# Output of a DFT surrogate for possibly hypothetical materials (not first-principles results)

When an InxAl1−xP (x = 0.625)/In0.0625Al0.9375As0.75P0.25 heterostructure grown on InP(001) is calculated with ML-HSE06 with spin–orbit coupling (remark: this method failed a lab check), the valence-band edge of In0.625Al0.375P above that of In0.0625Al0.9375As0.75P0.25 is -0.12 eV. We ran ML-r2SCAN meta-GGA on the Co(N) alloy at 650 K and found that its intergranular segregation free energy is -0.62 eV. When a crystalline Ni3W/a-Al2O3 gate stack, interfacial oxygen 7 nm⁻² is calculated with ML-r2SCAN meta-GGA (remark: a learned potential made the glass), the rigid work of separation is 1.99 J/m². We ran ML-r2SCAN meta-GGA on a neutral O-site vacancy in trigonal TlMnTeO6 in P312 (under oxygen-rich conditions) and found that its defect formation enthalpy ΔH_f is 1.69 eV.